According to ML-r²SCAN, monoclinic Hf6Ru5 (space group C2/m) (remark: without LO-TO splitting) has a highest Γ-point phonon frequency of 226 cm^-1.
According to ML-r2SCAN+rVV10, orthorhombic Mg2SnSe3 (space group Cmc21) has a predicted bandgap energy of 1.85 eV.
According to ML-HSE, orthorhombic Cu2Ta2O7 (space group Fmmm) has a high-frequency dielectric constant of 4.76.
According to an ML model of a dielectric-dependent hybrid+SOC, the β-Al0.5In0.25Ga1.25O3/β-(AlxIn1−x)2O3 (x = 0.75) heterojunction, coherently strained to (001)-oriented β-Al0.25Ga1.75O3 (remark: this method failed a lab check) has a valence band step from β-Al1.5In0.5O3 to β-Al0.5In0.25Ga1.25O3 of 0.32 eV.
At the ML-r2SCAN+U level, trigonal MnFeV2O7 (space group P-3m1) (at 300 K) shows a k_L (no isotope scattering) of 4.2 W/m·K.
At the ML-r²SCAN level, monoclinic Cs4HfO4 (space group P21/c) shows an effective mass of electrons of 0.48 m₀.
At the ML-HSE06+SOC level, the Si1−xGex (x = 0.3125)/zinc selenide heterojunction, coherently strained to (001)-oriented Si (remark: this method failed a lab check) shows a valence band step from ZnSe to Si0.6875Ge0.3125 of 0.80 eV.
At the ML-r2SCAN+rVV10 level, (Al0.86B0.14)2O3 glass (remark: a learned potential made the glass) shows a volumetric mass density of 3.04 g/cc.
According to ML-r²SCAN, the a-SiO2/a-HfO2 heterostructure with a ternary oxide interlayer of 75 cation% Ge and 25 cation% Ca (remark: a learned potential made the glass; this method failed a lab check; the HfO2 is largely crystalline) has a threshold voltage shift of -0.295 V.
According to ML-r²SCAN, Cu2InAlSe2S2 (space group C2) has an effective mass of electrons of 0.163 m₀.
At the ML-r2SCAN+rVV10 level, CaIn2Te4 (space group I422) shows an effective mass of electrons of 0.252 m₀.
According to ML-r²SCAN, La2Sc3Al5CoCl4 (space group P21/c) has a ħω_p of 1.71 eV.